AsCTi3 in Cmcm by ML-r²SCAN → predicted band gap 0.00 eV
Hf5SiSn5Ti20V in I4/mmm by ML-r²SCAN → predicted band gap 0.00 eV
barium strontium tin fluoride Ba3SrSn4F24 in Fm-3m by ML-r²SCAN → predicted band gap 6.27 eV
Ag3O8P2 in Cc by ML-r²SCANh → predicted band gap 1.11 eV
Fr3MgH5 in I4/mcm by ML-r²SCAN+rVV10 → predicted band gap 2.66 eV
gallium zirconium nitride GaZr3N5 in Pna2_1 by ML-r²SCAN+rVV10 → predicted band gap 1.54 eV
zirconium chromium arsenide ZrCrAs in P-62m by ML-r²SCAN → predicted band gap 0.00 eV
Y-Cu-Ir-Pt compound YCuIr2Pt4 in R-3m by ML-r²SCAN → predicted band gap 0.00 eV